Compound  Space group  Case  Method  Remark  Result
Sr2SeS  #166  evaluated at temperature T = 300 K  ML-DFT (r2SCAN)  -  isotopically pure lattice thermal conductivity 8 W/(m K)
K0.5Ag0.5NbO3/SrSn0.25Ti0.75O3 on SrSnO3(001)  -  -  an ML model of a dielectric-dependent hybrid with spin–orbit coupling  this method failed a lab check  electron barrier from the first layer into the second 0.6 eV
Rh(001) on top of ZrSi(210)  -  -  ML-r2SCAN+rVV10  this method failed a lab check  work of separation 4.9 J/m²
CaNiCoF6  #163  -  ML-r2SCAN+U and HSE06  -  electronic permittivity 2.2
Ga(010) on top of ZrO2-terminated BaZrO3(001)  -  -  ML-r2SCAN+rVV10 with HSE06 band edges  -  electron barrier 1.5 eV
Ti4S  #13  -  ML-hybrid DFT (HSE06)  -  predicted band gap 0.0 eV
CeMnPO  #129  -  ML-hybrid DFT (HSE06)  -  predicted band gap 1.3 eV
LaS2 (lanthanum disulfide)  #62  O(S) defect  ML-r2SCAN with HSE06 band edges  further charges may be stable  transition level above valence band (+1/0) 0.1 eV